CuSc(PO4)2 (space group P2_1/m, No. 11) | ML-r2SCAN+U | ΔE to next CB (same spin): 0.04 eV